Learned estimates of DFT results:

Calculations on a lithium-for-cadmium substitution (LiCd) in ordered Mg0.25Cd0.75Se (space group P-43m) (optimal growth conditions for forming the defect) with ML-r2SCAN+rVV10 with HSE06 band edges (remark: further charges may be stable) yield a formation energy for E_F in the middle of the band gap of 0.40 eV.
With ML-r2SCAN with HSE06 band edges, we obtain for Cs on Ra's site in RaGa4O7 (space group Pmn21) (in the growth that favours it most) (remark: further charges may be stable) a formation energy for E_F in the middle of the band gap of 1.17 eV.
Calculations on Se on Hg's site in Hg3B6Se2S10 (space group P63/m) (in the growth that favours it most) with ML-r2SCAN+rVV10 with HSE06 band edges (remark: further charges may be stable) yield a formation energy for E_F in the middle of the band gap of 1.28 eV.
Calculations on a fluorine-for-sulfur substitution (FS) in Ag3NbSe2S2 (space group Cmm2) (optimal growth conditions for forming the defect) with ML-r2SCAN+rVV10 with HSE06 band edges (remark: further charges may be stable) yield a formation energy for E_F in the middle of the band gap of 2.28 eV.
With an ML model of the study of a defect (r2SCAN, against HSE06's band edges), we obtain for magnesium at an interstitial site (Mg_i) in silicon carbide (SiC) (space group P63mc) (remark: further charges may be stable) a defect formation enthalpy at mid-gap E_F under the growth conditions most favourable to the defect of 5.17 eV.
Calculations on an oxygen-for-arsenic substitution (OAs) in zinc diarsenide (ZnAs2) (space group P43212) (optimal growth conditions for forming the defect) with ML-r2SCAN with HSE06 band edges (remark: further charges may be stable) yield a formation energy for E_F in the middle of the band gap of 2.33 eV.
Calculations on hydrogen at an interstitial site (H_i) in Ga4SnO8 (space group C2/m) with an ML model of the study of a defect (r2SCAN, against HSE06's band edges) (remark: further charges may be stable) yield a defect formation enthalpy at mid-gap E_F under the growth conditions most favourable to the defect of -0.32 eV.
With ML-r2SCAN with HSE06 band edges, we obtain for antisite magnesium on the boron sublattice (MgB) in MgScBO4 (space group Pnma) (optimal growth conditions for forming the defect) (remark: further charges may be stable) a formation energy for E_F in the middle of the band gap of 0.66 eV.